Output of a DFT surrogate for possibly hypothetical materials

According to ML-r2SCAN+rVV10, a dilute Si solute in Bi [R-3m] has a solution energy referenced to the solute's elemental chemical potential of 1.23 eV.
According to ML-r2SCAN meta-GGA, Ta in dilute solid solution in copper [#227] has a solution energy referenced to the solute's elemental chemical potential of 1.55 eV.
At the ML-r2SCAN meta-GGA level, Zn in dilute solid solution in iridium [#225] shows a solution energy referenced to the solute's elemental chemical potential of -0.20 eV.
At the ML-r2SCAN meta-GGA level, Cu in dilute solid solution in metallic rhodium shows a solution energy referenced to the solute's elemental chemical potential of 0.30 eV.
At the ML-r2SCAN meta-GGA level, Se in dilute solid solution in bcc chromium metal shows a solution energy referenced to the solute's elemental chemical potential of 1.61 eV.
At the ML-r2SCAN meta-GGA level, Te in dilute solid solution in palladium shows a solution energy referenced to the solute's elemental chemical potential of -0.84 eV.
According to ML-r2SCAN meta-GGA, Al in dilute solid solution in ruthenium metal [#194] has a solution energy referenced to the solute's elemental chemical potential of -0.64 eV.
At the ML-r2SCAN meta-GGA level, a dilute Sc solute in Mo [Im-3m] shows a solution energy referenced to the solute's elemental chemical potential of -0.13 eV.
According to ML-r2SCAN meta-GGA, Y in dilute solid solution in manganese metal [#229] has a solution energy referenced to the solute's elemental chemical potential of 1.35 eV.
At the ML-r2SCAN+rVV10 level, a dilute Mn solute in Se [R-3m] shows a solution energy referenced to the solute's elemental chemical potential of -1.52 eV.
According to ML-r2SCAN meta-GGA, Nb in dilute solid solution in body-centered tetragonal indium has a solution energy referenced to the solute's elemental chemical potential of 1.20 eV.
According to ML-r2SCAN+rVV10, Ru in dilute solid solution in antimony [#166] has a solution energy referenced to the solute's elemental chemical potential of 1.32 eV.
At the ML-r2SCAN meta-GGA level, a dilute Sr solute in Lu [P6/mmm] shows a solution energy referenced to the solute's elemental chemical potential of 0.98 eV.
According to ML-r2SCAN meta-GGA, Zr in dilute solid solution in platinum has a solution energy referenced to the solute's elemental chemical potential of -4.37 eV.
According to ML-r2SCAN meta-GGA, Ta in dilute solid solution in titanium [#229] has a solution energy referenced to the solute's elemental chemical potential of 0.30 eV.
According to ML-r2SCAN meta-GGA, a dilute Cr solute in Re [P63/mmc] has a solution energy referenced to the solute's elemental chemical potential of 0.09 eV.